Machine-learning estimates, not calculations

BaTiO3(100) [P4mm] on Cu3TaS4(100) [P-43m] | estimated r2SCAN+rVV10 | work of separation: 1.07 J/m²
Ca(111)/Sr-terminated orthorhombic perovskite-type SrHfO3(101) interface | estimated r2SCAN+rVV10 (remark: this method failed a lab check: a work of adhesion's change between two substrates) | work of separation: 0.98 J/m²
MnIr(110) [P4/mmm] on Zr5Te6(10-10) [P-3m1] | estimated r2SCAN+rVV10 | work of separation: 2.59 J/m²
I4/mmm Gd2BiO2(101) on Fm-3m Co2FeSi(111) | estimated r2SCAN+rVV10 | work of separation: 2.24 J/m²
4H SiC(11-20) on Ca3SnO(110) [Pm-3m] | estimated r2SCAN+rVV10 | work of separation: 1.46 J/m²
CaTi2O4(001) [Cmcm] on YSe(100) [Fm-3m] | estimated r2SCAN+rVV10 | work of separation: 1 J/m²
In(001) [I4/mmm] on SrTiN2(001) [P4/nmm] | estimated r2SCAN+rVV10 (remark: this method failed a lab check: work of separation) | work of separation: 0.71 J/m²
Fm-3m TaC(100) on F-43m AlAs(110) | estimated r2SCAN+rVV10 (remark: this method failed a lab check: work of separation) | work of separation: 0.9 J/m²